In5Pd4Ir in #123 by ML-DFT (r2SCAN) -> absorption of a small sphere in water (700 to 1350 nm) 6.34 μm²/μm³
Li2Sc2GaSi3 in Cmcm by ML-DFT (r2SCAN) -> absorption of a small sphere in water (700 to 1350 nm) 6.09 μm²/μm³
WNbO in #74 by ML-DFT (r2SCAN) -> absorption of a small sphere in water (700 to 1350 nm) 4.37 μm²/μm³
Al2Ti3Si4 in #44 by ML-DFT (r2SCAN) -> absorption of a small sphere in water (700 to 1350 nm) 4.78 μm²/μm³
TiIrPdGa in I-4m2 by ML-DFT (r2SCAN) -> absorption of a small sphere in water (700 to 1350 nm) 3.63 μm²/μm³
W13Al3 in #38 by ML-DFT (r2SCAN) -> absorption of a small sphere in water (700 to 1350 nm) 3.87 μm²/μm³
Sn2Mg2SrBa in #164 by ML-DFT (r2SCAN) -> absorption of a small sphere in water (700 to 1350 nm) 2.69 μm²/μm³
NbRhAl6 in #139 by ML-DFT (r2SCAN) -> absorption of a small sphere in water (700 to 1350 nm) 3.50 μm²/μm³